Estimates for ideal, clean interfaces

Compound	Method	Remark	Work of separation [J/m^2]
cubic LaNi2(110)/TaN(10-10) (P-62m)	ML-estimated r2SCAN+rVV10	-	3.63
hexagonal Ru(0001)/orthorhombic InGaN2(110) [wurtzite (10-10)]	ML-estimated r2SCAN+rVV10	this method failed a lab check: work of separation	2.42
cubic YP(100)/cubic SrF2(110)	ML-estimated r2SCAN+rVV10	this method failed a lab check: work of separation	0.91
Cmcm BaPd(111) on P63/mmc CuS(0001)	ML-estimated r2SCAN+rVV10	-	1.66
tetragonal SnO2(101)/monoclinic Pb2O3(10-2)	ML-estimated r2SCAN+rVV10	-	1.13
orthorhombic ScGe2(021)/cubic ZrRh3(110)	ML-estimated r2SCAN+rVV10	-	4.11
L21 Co2FeAl(111)/cubic K2O(111)	ML-estimated r2SCAN+rVV10	this method failed a lab check: work of separation	0.49
rhombohedral Ge4As2Te7(0001)/hexagonal CdS(0001)B	ML-estimated r2SCAN+rVV10	-	0.4
perovskite Ti3AlC(100)/tetragonal Ba4As2O(001)	ML-estimated r2SCAN+rVV10	this method failed a lab check: work of separation	1.22
Fd-3m Mg2GeO4(110) on F-43m BP(110)	ML-estimated r2SCAN+rVV10	-	2.09
cubic CdS(110)/trigonal GeO2(10-11)	ML-estimated r2SCAN+rVV10	-	0.81
SiO2(001) (P43212)/rhombohedral KLaO2(10-14)	ML-estimated r2SCAN+rVV10	-	2.25
hexagonal YCuO2(11-20)/cubic PrN(100)	ML-estimated r2SCAN+rVV10	-	0.96
orthorhombic BaPd(111)/orthorhombic RbO(011)	ML-estimated r2SCAN+rVV10	this method failed a lab check: work of separation	0.35
cubic LuPd(110)/zircon-type HfSiO4(110)	ML-estimated r2SCAN+rVV10	this method failed a lab check: work of separation	1.84
bcc Ta(100)/TiO2(101) (P42/mnm)	ML-estimated r2SCAN+rVV10	this method failed a lab check: work of separation	2.94
Cmcm ZrSi2(010) on P6/mmm YCu5(0001)	ML-estimated r2SCAN+rVV10	-	3.73
orthorhombic Ru4Si3(001)/cubic VH2(111)	ML-estimated r2SCAN+rVV10	-	2.85
Fm-3m Cu(100) on Pm-3m NdB6(111)	ML-estimated r2SCAN+rVV10	-	2.28
β-Mo2N(001)/cubic MgSe(100)	ML-estimated r2SCAN+rVV10	this method failed a lab check: work of separation	1.17
cubic BaF2(111)/hexagonal CaP(10-10)	ML-estimated r2SCAN+rVV10	-	1.03
antiperovskite Ti3AlN(100)/cubic SrZrO3(100)	ML-estimated r2SCAN+rVV10	this method failed a lab check: work of separation	2.7
hexagonal Nb3Se4(11-20)/α-Pt2Si(101)	ML-estimated r2SCAN+rVV10	-	1.18
Pnma NiGe(011) on P63/mmc Co(10-10)	ML-estimated r2SCAN+rVV10	-	2.89
tetragonal MnIr(112)/orthorhombic Na2PtO2(001)	ML-estimated r2SCAN+rVV10	this method failed a lab check: work of separation	1.29
rock-salt TbAs(100)/orthorhombic Ru2Si(010)	ML-estimated r2SCAN+rVV10	-	2.4
fcc Ag(100)/trigonal Te(10-10)	ML-estimated r2SCAN+rVV10	this method failed a lab check: work of separation	0.98
fcc Al(111)/hexagonal WN(10-10)	ML-estimated r2SCAN+rVV10	-	1.63
tetragonal HfSiS(001)/rock-salt NaH(100)	ML-estimated r2SCAN+rVV10	this method failed a lab check: work of separation	0.33
cubic ZrC(100)/cubic C(100)	ML-estimated r2SCAN+rVV10	this method failed a lab check: work of separation	4.55
Td-WTe2(001)/cubic TlBr(110)	ML-estimated r2SCAN+rVV10	this method failed a lab check: work of separation	0.28
bcc Mo(100)/hexagonal K3Bi(0001)	ML-estimated r2SCAN+rVV10	this method failed a lab check: work of separation	0.78